SrHf0.5Ti0.5O3–CaHf0.25Sn0.75O3 heterointerface, coherently strained to (001)-oriented Sr0.5Pb0.5HfO3 by an ML model of a dielectric-dependent hybrid+SOC (remark: this method failed a lab check) → conduction band lineup (CaHf0.25Sn0.75O3 measured from SrHf0.5Ti0.5O3) 0.1 eV
PbHf0.75Ti0.25O3–LaScO3 heterointerface, coherently strained to (001)-oriented PbZr0.5Sn0.5O3 by an ML model of a dielectric-dependent hybrid+SOC (remark: this method failed a lab check) → conduction band lineup (LaScO3 measured from PbHf0.75Ti0.25O3) 1.9 eV